Within ML-DFT-r2SCAN, Mg3Ir4Rh2O12 in I-4m2 is found to have a mean lattice thermal conductivity with one isotope of each element at 300 K by the Boltzmann equation in r2SCAN of 25 W/(m K). Within ML-r2SCAN+rVV10 with HSE06 band edges, tin monosulfide monolayer supported on titanium(0001) (remark: this method failed a lab check) is found to have an electron barrier of 1.1 eV. Within ML-r2SCAN+rVV10, the palladium(111)/Ca-terminated calcium zirconate (010) interface (remark: this method failed a lab check) is found to have a work of separation of 1.3 J/m². orthorhombic Ca2La2O5 in Cmce, No. 64 was studied in ML-r2SCAN+rVV10, where its predicted band gap equals 3.9 eV. Within ML-DFT-r2SCAN, the (1 0 0) orthorhombic Sr3Co2Bi3 surface in Cmcm, No. 63 is found to have a surface energy of 0.6 J/m2. the (0 1 1) orthorhombic TiAl2Si surface in Pmma, No. 51 was studied in an ML model of the study of adsorption in HSE06+D4 (starting from r2SCAN's structures), where its adsorption energy of H by HSE06+D4 equals -0.4 eV. Within ML-r2SCAN+rVV10 with HSE06 band edges, Fm-3m Rb2S(110) on R-3m Ba3As2O8(01-12) is found to have a valence offset (film less substrate) of 2.6 eV. amorphous Si45H28N27 at 2.311 g/cm³ was studied in ML-r2SCAN+rVV10 (remark: a learned potential made the glass), where its Young's modulus equals 111 GPa. Within ML-r2SCAN with HSE06 band edges, Rh3Se8 deposited on indium phosphide (001) (remark: this method failed a lab check) is found to have an electron barrier of 0.4 eV. Within ML-r2SCAN with hybrid band edges, amorphous Si1O0.8N0.8 on monolayer WS2 (remark: a learned potential made the glass; this method failed a lab check) is found to have an electron barrier of 2.1 eV. monoclinic PrEu2NbO6 in P21/c, No. 14 was studied in ML-DFT-HSE06, where its formation energy equals -3.1 eV/atom. Within ML-r2SCAN with HSE06 band edges, Ti on Ge's site in Ba2TiGe2O8 in P4bm (remark: further charges may be stable) is found to have a transition level above valence band (0/-1) of 5.1 eV.